Ibam V6Si5(110) on Pmc21 InGaN2(010) [wurtzite (10-10)] / ML-r2SCAN+rVV10 (remark: this method failed a lab check) / separation work: 2.9 J m-2
Ba2Al2GeO3 (R32) / ML-DFT-r2SCAN / conduction-band effective mass: 0.6 m0
SnCdAsP (I2_12_12_1), tellurium replacing tin / ML-DD-RSH-CAM (remark: further charges may be stable) / (+/0) level relative to the valence band maximum: 0.6 eV
MnFeO3F (P-1), temp. 300 K / ML-DFT-r2SCAN / κ_lat without phonon-isotope scattering: 13 W/mK
Ag3AsS4(110) with a SrIn2O4(100) overlayer / ML-r2SCAN+rVV10 with HSE06 band edges / valence band discontinuity ΔEv (positive if higher in SrIn2O4): -1.1 eV
Ba4Sb2O(001) with a SnO(001) overlayer / ML-r2SCAN+rVV10 with HSE06 band edges / valence band discontinuity ΔEv (positive if higher in SnO): -0.2 eV
Sb5O10P (P2_12_12_1), interstitial oxygen, Δμ at the growth limit of lowest defect ΔHf / ML-r2SCAN with HSE06 band edges (remark: further charges may be stable) / formation energy for EF in the middle of the band gap: 1.4 eV
In0.25Ga0.75As0.625Sb0.375/InSb heterostructure on GaSb(001) / ML-HSE06 + spin-orbit coupling (remark: this method failed a lab check) / valence band discontinuity ΔEv (positive if higher in In0.25Ga0.75As0.625Sb0.375): -0.5 eV
Rb2Cu(H2P2O7)2·2H2O (P-1), fluorine replacing oxygen, Δμ at the growth limit of lowest defect ΔHf / ML-r2SCAN with HSE06 band edges (remark: further charges may be stable) / formation energy for EF in the middle of the band gap: 1.0 eV
CuIn2Ta2CaP2O16 (P-1), antisite indium on the copper sublattice, Δμ at the growth limit of lowest defect ΔHf / ML-r2SCAN with HSE06 band edges (remark: further charges may be stable) / formation energy for EF in the middle of the band gap: 0.6 eV
In3CuCa (Pnma) / ML-DFT-r2SCAN / heat of formation: -0.3 eV atom⁻¹
crystalline MoC on top of a-HfSiO4 / ML-DFT-r2SCAN (remark: a learned potential made the glass) / unrelaxed W_sep: 0.9 J m-2
amorphous Si52Pb35B13 oxide / ML-DFT-r2SCAN (remark: a learned potential made the glass) / static relative permittivity εr: 9
Cs3GaSe3 (P21/c) / ML-DFT-HSE06 / predicted Eg: 3.2 eV
BaCo2Si2 (Fddd) / ML-DFT-r2SCAN / heat of formation: -0.4 eV atom⁻¹
AuCu3 on InAlAs2(110) / ML-DFT-r2SCAN / γ_int: 0.8 J m-2
ML SnS/Ir(111) interface / ML-r2SCAN+rVV10 with HSE06 band edges (remark: this method failed a lab check) / n-type Schottky barrier height: 1.0 eV
Si0.65Al0.35O1.52N0.21 glass / an ML model of a learned potential / density: 2.5 g/cc
TiRb3Cl6 (C2/c), (1 0 0)-oriented surface, from the bulk band edges / ML-r2SCAN+U+rVV10 / E_vac − E_VBM: 4.6 eV
FeCoS4 (2L) / ML-r2SCAN+rVV10 (remark: this method failed a lab check) / interfacial work of separation: 0.68 J m-2
P21/m Nb2Se3(10-1) on Pnma BeAl2O4(100) / ML-r2SCAN+rVV10 with HSE06 band edges (remark: this method failed a lab check) / n-type Schottky barrier height: 5.6 eV
Sn6MgCa5 (Immm) / ML-DFT-r2SCAN / plasma frequency: 4.4 eV
Cu2CaGeSe4 (P3_121) / ML-DD-r2SCANH with spin-orbit coupling / predicted Eg: 1.7 eV
PdGe/diamond(110) contact / ML-r2SCAN with HSE06 band edges (remark: this method failed a lab check) / n-type Schottky barrier height: 4.2 eV
KCl(001)/Tl(0001) interface / ML-r2SCAN+rVV10 with HSE06 band edges / n-type Schottky barrier height: 2.5 eV
CsKTl2Cl8 (I-4) / ML-DFT-HSE06 / predicted Eg: 3.7 eV
FeAm2O4 (P-1) / ML-DFT-HSE06 / predicted Eg: 0.4 eV
Rb7CsBr4O2 (I4_1/amd) / ML-DFT-r2SCAN / electronic contribution to the dielectric constant from r2SCAN: 2.7
SnTe2 (R-3m) / ML-r2SCAN+rVV10 / plasma frequency: 2.5 eV
amorphous Hf46Ti34Y20 oxide / ML-r2SCAN with HSE06's shift (remark: a learned potential made the glass; this method failed a lab check) / predicted optical gap E_opt from Tauc extrapolation: 4.4 eV
SiNb2Mo3 (P4/mmm) / ML-DFT-r2SCAN / plasma frequency: 5.0 eV
NiZrGe (F-43m) / ML-DFT-r2SCAN / heat of formation: -0.8 eV atom⁻¹